Machine-learning estimates, not calculations

beta-SiC, pair made of a palladium-for-carbon substitution and an aluminum-for-silicon substitution; estimated HSE06 hybrid DFT; binding energy of the complex (positive if bound) for p-type limit, E_F = E_v: 1.91 eV
monoclinic ZrO2, pair made of a zinc-for-zirconium substitution and a tantalum-for-zirconium substitution; surrogate HSE06 hybrid DFT (remark: shallow levels aren't counted); (2−/−) level relative to the valence band maximum: 4.99 eV
HfO2 in Pca2_1, pair made of the sodium interstitial and a calcium-for-hafnium substitution; surrogate HSE06 hybrid DFT (remark: shallow levels aren't counted); (−/+) level's depth below the conduction band minimum: 5.09 eV
ZB GaAs, pair made of the chromium interstitial and the chromium interstitial; ML-predicted HSE06 hybrid DFT (remark: shallow levels aren't counted); (0/+) level relative to the valence band maximum: 0.91 eV